Approximate values: calculated results with some random noise added.

We consider a bilayer with MoₓW₁₋ₓS₂ (x = 0.25) on top of PtTeS (remark: this method failed a lab check: barrier for holes), for which the approximate r2SCAN+rVV10 with HSE06 band edges valence band discontinuity ΔEv (positive if higher in PtTeS) is -0.92 eV.
Note on migration of the Fe interstitial in polar orthorhombic hafnium oxide (Pca2₁, triply positive, unpaired electrons: 1) (remark: If the spin changes on the way, to 5 unpaired electrons, the barrier in r2SCAN could be as low as 2.20 eV; If the spin changes on the way, to 5 unpaired electrons, the barrier in HSE06 could be as low as 2.04 eV; If the spin changes on the way, to 3 unpaired electrons, the barrier in r2SCAN in the smaller cell could be as low as 2.30 eV): Em along [0 0 1] with approximate DFT-HSE06 is 3.34 eV.
With approximate r2SCAN with hybrid band edges, the valence band discontinuity ΔEv (positive if higher in InAs) for amorphous Y0.7Ga0.3O1.5 on InAs (remark: a learned potential made the glass; this method failed its lab check) is about 2.58 eV.
The approximate HSE06 + SOC functional places the segregation energy relative to the bulk for the As_Si defect coordinated to 1 Y and 4 Si at site 3 in plane 1 of Si/a-Y₀.₃₃Si₀.₆₇ junction sample 3 at -1.2 eV.
Approximate DFT-r2SCAN energy barrier for three-dimensional migration for migration of the Cu interstitial in zinc-blende ZnS (F4̄3m, singly positive): 0.8 eV.
The approximate r2SCAN (VASP, relaxed) data give the segregation energy relative to the bulk for the selenium dopant replacing silicon at site 8 of atomic plane 5 (coordinated by 4 Si) at the interface between silicon and amorphous Ti₀.₅₀Si₀.₅₀, wide sample 1 as about -0.14 eV.
The approximate DFT-HSE06 result for the energy barrier for three-dimensional migration of diffusion of B-site Ti via B vacancies in zinc-blende boron nitride (F4̄3m, doubly negative) is 5.0 eV.
Approximate r2SCAN+rVV10 with HSE06 band edges puts the valence band discontinuity ΔEv (positive if higher in Bi₂Se₃) for rhombohedral Bi₂Se₃ (0001)/orthorhombic SnS (100) at about -0.68 eV.
Q: What is the approximate DFT-HSE06 change in the band discontinuities (GaAs minus germanium) for substitutional S on the Ge site at the GaAs/Ge(001) interface (1.55·10¹⁴ at./cm²)? A: about 0.5 eV.
Turning to the cubic LiZn (111)/rhombohedral B (101̄1) interface (remark: this method failed a lab check: a barrier's change between two metals on one substrate), the approximate r2SCAN+rVV10 with HSE06 band edges hole barrier height amounts to 0.74 eV.
